| formula | symmetry | case | functional | ionization energy [eV] |
|---|---|---|---|---|
| KNaPdI2Br2 | P31m | (10-10) surface, from the bulk band edges | ML-r2SCAN+rVV10 | 5.72 |
| C₁₂H₆I₂Cu₂CoN₈ | C2/c, no. 15 | (001)-oriented surface, from the bulk band edges | ML-r2SCAN+rVV10 | 5.32 |
| Ca₁₀Ti₃Ru₂O₂₀ | Pbam, no. 55 | (111)-oriented surface, from the bulk band edges | ML-r2SCAN | 3.38 |
| MgV₂O₆ | P1̄, no. 2 | (011)-oriented surface, from the bulk band edges | ML-HSE06 | 9.96 |
| chalcopyrite AgInTe₂ | - | (102)-oriented surface, from the bulk band edges | ML-r2SCAN | 5.14 |
| CaZn₂Se₃ | Cc, no. 9 | (010)-oriented surface, from the bulk band edges | ML-HSE06 | 5.94 |
| Nb₂O₅ | C2/c, no. 15 | (100)-oriented surface, from the bulk band edges | ML-HSE06 | 8.78 |
| Ag5(VO4)Te | P4/nmm | (001) surface, from the bulk band edges | ML-HSE06 | 5.55 |